ML estimates for known or invented materials (not simulated directly)

Task: estimate the ML-r²SCAN result for MgUF6 (Fm-3m, no. 225) (remark: without LO-TO splitting).
Answer: highest Γ-point phonon frequency 590 1/cm

Task: estimate the ML-r²SCAN result for Au7CdPd2 (I4/mmm, no. 139).
Answer: shear modulus G 27 GPa

Q: What does ML-r²SCAN give for the (010) surface of AgMgGaS3 (Cm)?
A: The ionisation energy is 6.0 eV.

Task: estimate the ML-HSE06 result for a Rh substitutional on Si (RhSi) in SiS2 (I-42d, no. 122) (remark: further charges may be stable).
Answer: acceptor ionization energy (1-/0) 1.7 eV

Q: What does ML-r²SCAN+rVV10 give for amorphous Si0.71Hf0.2Zr0.09O2 (remark: a learned potential made the glass)?
A: The density ρ is 3.7 g cm⁻³.

Task: estimate the ML-HSE06 with spin–orbit coupling result for the interface of Si0.53125Ge0.34375Sn0.125 with InxAl1−xP (x = 0.75) on In0.5Ga0.5P(001) (remark: this method failed a lab check).
Answer: barrier height for electrons going from the first layer to the second layer 0.3 eV

Task: estimate the ML-r²SCAN result for the (001) surface of KNaPrTaO5 (P4/nmm) (remark: 4f levels left out).
Answer: ionisation energy 4.4 eV

Q: What does ML-r²SCAN+rVV10 give for LiHfBi4 (C2/m, no. 12)?
A: The formation enthalpy is -0.2 eV per atom.